tetragonal VRu4Ge3 (#139), (114) slab; ML-RPBE; RPBE-calculated hydrogen adsorption energy ΔE_H*: -0.45 eV
YHf15N8 (Imm2), (110) surface; ML-DFT (r2SCAN); DFT-r2SCAN CO adsorption energy: -3.62 eV
wurtzite-derived Mg2PN3, (110) slab; an ML model of the study of adsorption in HSE06 (starting from r2SCAN+rVV10's structures); HSE06 adsorption energy of CO: -0.96 eV
WCo2Te4 (Immm), (001) surface; ML-DFT (r2SCAN); E_ads(F) from r2SCAN: 0.63 eV
triclinic Hf3CdCo3Cu5 (#1), (101) slab; ML-RPBE; RPBE-calculated hydrogen adsorption energy ΔE_H*: -0.64 eV
rhombohedral Na2Ga2Te3 (#155), (10-10) slab; ML-RPBE; RPBE-calculated hydrogen adsorption energy ΔE_H*: 0.56 eV
Zr4Ta3Hg2B12 (R-3m), (0001) surface; an ML model of the study of adsorption in HSE06+D4 (starting from r2SCAN's structures); HSE06+D4 adsorption energy of oxygen: 2.39 eV
tetragonal Sc5GaCo4 (#123), (113) slab; ML-RPBE; RPBE-calculated oxygen adsorption energy ΔE_O*: -2.57 eV
orthorhombic CrAsS3 (#62), (001) slab; an ML model of the study of adsorption in HSE06 (starting from r2SCAN's structures); hydrogen adsorption energy calculated with the HSE06 hybrid functional: 0.79 eV
La3Y9Zn2In4 (P-62m), (30-31) surface; ML-RPBE; RPBE adsorption energy of CO: -2.47 eV
hexagonal Al2ZrSn (#194), (11-20) slab; ML-DFT (r2SCAN); E_ads(C) from r2SCAN: 2.37 eV
tetragonal Y2Zr3Cu (#129), (001) slab; ML-RPBE; RPBE-calculated hydrogen adsorption energy ΔE_H*: -0.60 eV
tetragonal ZrAl2Si (#139), (101) slab; an ML model of the study of adsorption in HSE06 (starting from r2SCAN+rVV10's structures); HSE06 adsorption energy of CO: -1.24 eV
monoclinic Sc2Ti5MoN8 (#12), (001) slab; an ML model of the study of adsorption in HSE06+D4 (starting from r2SCAN's structures); OH adsorption energy (HSE06+D4): -1.47 eV
cubic ScHfRhCu (#216), (311) slab; ML-DFT (r2SCAN); E_ads(H) from r2SCAN: -0.90 eV
Zn3BeTe4 (R3m), (11-20) surface; an ML model of the study of adsorption in HSE06 (starting from r2SCAN's structures); HSE06 adsorption energy of CO: -0.54 eV
tetragonal Ga4V5 (#139), (301) slab; an ML model of the study of adsorption in HSE06 (starting from r2SCAN's structures); oxygen adsorption energy calculated with the HSE06 hybrid functional: -2.20 eV
GeRh2Ir3 (Cmmm), (131) surface; ML-RPBE; RPBE-calculated hydrogen adsorption energy ΔE_H*: -0.45 eV
ZnI4Te3 (P63/mmc), (10-10) surface; ML-RPBE; RPBE adsorption energy of CO: -0.01 eV
Cu4CaO5 (Immm), (150) surface; ML-RPBE; RPBE-calculated hydrogen adsorption energy ΔE_H*: -1.27 eV
LaNiIrB2 (P4/nmm), (112) surface; an ML model of the study of adsorption in HSE06 (starting from r2SCAN's structures); hydrogen adsorption energy calculated with the HSE06 hybrid functional: -0.96 eV
triclinic Rb4CeO4 (#2), (100) slab; ML-RPBE; RPBE-calculated sulfur adsorption energy ΔE_S*: -0.79 eV
TiNb5N4 (C2/m), (111) surface; ML-RPBE; RPBE-calculated hydrogen adsorption energy ΔE_H*: -0.88 eV
monoclinic TiWP4 (#8), (110) slab; ML-RPBE; RPBE-calculated hydrogen adsorption energy ΔE_H*: -0.32 eV
tetragonal Sr19O18(O2) (#85), (110) slab; an ML model of the study of adsorption in HSE06+D4 (starting from r2SCAN's structures); CO adsorption energy (HSE06+D4): -1.12 eV
tetragonal Ag2HgMoS4 (#121), (103) slab; ML-RPBE; RPBE adsorption energy of OH: 0.51 eV
Sb2PtSe6 (P-3m1), (0001) surface; an ML model of the study of adsorption in HSE06+D4 (starting from r2SCAN's structures); HSE06+D4 adsorption energy of hydrogen: 0.36 eV
hexagonal ZrCo3Ag2 (#194), (0001) slab; ML-RPBE; RPBE-calculated hydrogen adsorption energy ΔE_H*: 0.15 eV
tetragonal CuGa3P2Te2 (#115), (114) slab; an ML model of the study of adsorption in HSE06+D4 (starting from r2SCAN's structures); HSE06+D4 adsorption energy of oxygen: 0.72 eV
monoclinic Eu2Ag7Al3 (#10), (001) slab; ML-RPBE; RPBE-calculated hydrogen adsorption energy ΔE_H*: -0.22 eV
cubic Zn4Fe3Ni4Pt21 (#223), (100) slab; an ML model of the study of adsorption in HSE06 (starting from r2SCAN's structures); chlorine adsorption energy calculated with the HSE06 hybrid functional: -1.13 eV
tetragonal Sc3VRu4 (#123), (100) slab; ML-RPBE; RPBE-calculated nitrogen adsorption energy ΔE_N*: -1.74 eV